Properties predicted by machine learning for real and hypothetical materials (not first-principles results):

With ML-r²SCAN, we obtain for the (11-20) surface of CaBe3O4 [P-62c] an energy of adsorption of COOH (r²SCAN meta-GGA) of -0.48 eV. Calculations on the (100) surface of Zr4N3 [C2/m] with ML-r²SCAN yield a H adsorption energy (r2SCAN) of -1.44 eV. Calculations on the (100) face of titanium carbide [No. 225] with ML-RPBE yield an E_ads of CH₃ (RPBE) of 0.72 eV. With ML-RPBE, we obtain for the (100) surface of Tm3Ag3Sb4 [I-43d] an E_ads(N) from RPBE of 0.25 eV. With an ML model of the study of adsorption in HSE06+D4 (starting from r2SCAN's structures), we obtain for the (100) face of PrZrN₂ [No. 59] a ΔE_H* (HSE06+D4) of -0.85 eV. With ML-RPBE, we obtain for the (111) face of ScRh₂Cd [No. 225] an E_ads(N) from RPBE of -0.37 eV. With ML-RPBE, we obtain for the (331) surface of Al2Fe3Si2IrRu2 [F-43m] an E_ads(O) from RPBE of -0.55 eV. With an ML model of the study of adsorption in HSE06 (starting from r2SCAN's structures), we obtain for the (310) face of Sc₂GeO₅ [No. 36] a N adsorption energy (HSE06) of 2.27 eV.